formula; symmetry; theory; free-carrier plasma frequency [eV]
Ag2Ca6CuPdSe2; Fm-3m, cubic; ML-r2SCAN; 3.35